Machine-learning estimates, not calculations

Q: What does estimated r2SCAN+rVV10 give for P63/mmc MoS2(0001) on P-3m1 Hf2N2S(0001)?
A: The work of separation is 0.37 J/m².

Q: What does estimated r2SCAN+rVV10 give for the Y(0001)–TiO2(101) (rutile structure) interface (remark: this method failed a lab check: a work of adhesion's change between two substrates)?
A: The work of separation is 3.13 J/m².

Q: What does estimated r2SCAN+rVV10 give for a Ta2B(001)/Re(0001) junction?
A: The work of separation is 5.64 J/m².

Q: What does estimated r2SCAN+rVV10 give for Pm-3m TaIr3(111) on Pnnm CrB4(001)?
A: The work of separation is 5.08 J/m².

Task: estimate the estimated r2SCAN+rVV10 result for a ScAl3(110)/Zr(0001) junction.
Answer: work of separation 3.34 J/m²

Task: estimate the estimated r2SCAN+rVV10 result for a Ta(110)/KSmS2(0001) junction (remark: this method failed a lab check: work of separation).
Answer: work of separation 0.3 J/m²

Q: What does estimated r2SCAN+rVV10 give for a ZrIr3(100)/CuAl(001) junction?
A: The work of separation is 5.99 J/m².

Q: What does estimated r2SCAN+rVV10 give for a Zn(0001)/Cu2CdSiTe4(103) junction (remark: this method failed a lab check: work of separation)?
A: The work of separation is 0.65 J/m².

Q: What does estimated r2SCAN+rVV10 give for a LaMg2(110)/DyH2(111) junction?
A: The work of separation is 1.26 J/m².

Task: estimate the estimated r2SCAN+rVV10 result for a ScB2(11-20)/LaCuO3(01-12) junction.
Answer: work of separation 6.47 J/m²

Task: estimate the estimated r2SCAN+rVV10 result for an Au(100)/Ti9Se2(100) junction.
Answer: work of separation 4.03 J/m²

Q: What does estimated r2SCAN+rVV10 give for the Os(0001)–N-terminated Ti3AlN(001) (antiperovskite type) interface (remark: this method has passed no lab check, and failed one on pairs that react)?
A: The work of separation is 4.49 J/m².

Q: What does estimated r2SCAN+rVV10 give for a ScAl3(110)/Ca3WO6(10-1) junction (remark: this method failed a lab check: work of separation)?
A: The work of separation is 1.91 J/m².

Q: What does estimated r2SCAN+rVV10 give for a LaRh(010)/PtGe(001) junction?
A: The work of separation is 2.49 J/m².

Task: estimate the estimated r2SCAN+rVV10 result for a ScRh3(100)/RbSmSe2(10-14) junction (remark: this method failed a lab check: work of separation).
Answer: work of separation 1.68 J/m²

Q: What does estimated r2SCAN+rVV10 give for the Pd(111)–B-terminated HfB2(0001) (aluminium diboride type) interface (remark: this method has passed no lab check, and failed one on pairs that react)?
A: The work of separation is 4.58 J/m².

Task: estimate the estimated r2SCAN+rVV10 result for a ZrRh3(110)/TaN(10-11) (P-6m2) junction.
Answer: work of separation 5.01 J/m²

Q: What does estimated r2SCAN+rVV10 give for a ZrSiSe(001)/Lu2WO6(101) junction (remark: this method failed a lab check: work of separation)?
A: The work of separation is 0.61 J/m².

Q: What does estimated r2SCAN+rVV10 give for a HfB2(0001)/AlTi4N3(0001) junction?
A: The work of separation is 8.84 J/m².

Q: What does estimated r2SCAN+rVV10 give for a Gd2BiO2(001)/Nb(100) junction?
A: The work of separation is 3.22 J/m².

Task: estimate the estimated r2SCAN+rVV10 result for a hexagonal C(0001)/K2PdCl4(111) junction (remark: this method failed a lab check: work of separation).
Answer: work of separation 0.18 J/m²

Q: What does estimated r2SCAN+rVV10 give for a ZrRh3(100)/CuPN2(101) junction (remark: this method failed a lab check: work of separation)?
A: The work of separation is 3.49 J/m².

Task: estimate the estimated r2SCAN+rVV10 result for a tetragonal YSi2(101)/Ni3C(11-23) junction.
Answer: work of separation 3.35 J/m²

Task: estimate the estimated r2SCAN+rVV10 result for a PrCd(111)/SrTe(100) junction (remark: this method failed a lab check: work of separation).
Answer: work of separation 0.77 J/m²

Task: estimate the estimated r2SCAN+rVV10 result for a Cu(111)/AuSn(10-11) junction.
Answer: work of separation 2.31 J/m²

Q: What does estimated r2SCAN+rVV10 give for an YSe(100)/NbO(100) junction?
A: The work of separation is 2.06 J/m².

Task: estimate the estimated r2SCAN+rVV10 result for an Y2C(0001)/La2BiO2(101) junction.
Answer: work of separation 1.83 J/m²

Q: What does estimated r2SCAN+rVV10 give for P63/mcm Ti5Si3(10-11) on Im-3m Ta(110)?
A: The work of separation is 4.22 J/m².

Q: What does estimated r2SCAN+rVV10 give for a Pt2Si3(10-10)/ZrTe(10-10) junction?
A: The work of separation is 0.78 J/m².

Q: What does estimated r2SCAN+rVV10 give for Pmmn CuTe(001) on P63/mmc Lu(10-11)?
A: The work of separation is 2.26 J/m².

Q: What does estimated r2SCAN+rVV10 give for a Ca4P2O(001)/BaBr2(100) junction?
A: The work of separation is 0.32 J/m².

Task: estimate the estimated r2SCAN+rVV10 result for the CuZn(110)–ZrSiO4(101) (zircon type) interface (remark: this method failed a lab check: a work of adhesion's change between two substrates).
Answer: work of separation 1.19 J/m²